| formula | space group | method | permittivity at 633 nm (ε2) |
|---|---|---|---|
| AgTeS₂ | P4/mmm, tetragonal | ML-r2SCAN+rVV10 | 7.2 |
| Hg₃Ni₇ | P6₃mc, hexagonal | ML-r2SCAN | 17.4 |
| CuB₃Ga₄ | P4/mmm, tetragonal | ML-r2SCAN | 25.8 |
| AlIn₃La₃ | C2/m, monoclinic | ML-r2SCAN | 20.6 |
| TiRhV₂ | Amm2, orthorhombic | ML-r2SCAN | 32.4 |
| IrLa₄Si₃ | Pmm2, orthorhombic | ML-r2SCAN | 17.5 |
| Al₃RhSc₂ | R3̄m, rhombohedral | ML-r2SCAN | 15.2 |
| Mg₆SnLa | P1̄, triclinic | ML-r2SCAN | 25.2 |
| AlAu₂Y₃ | P4/mmm, tetragonal | ML-r2SCAN | 16.7 |
| AlCaSb | F4̄3m, cubic | ML-r2SCAN | 11.4 |
| Tb4ZnGaAu2 | R-3m | ML-r2SCAN | 14.7 |
| GaPtSrCa | Amm2, orthorhombic | ML-r2SCAN | 10.8 |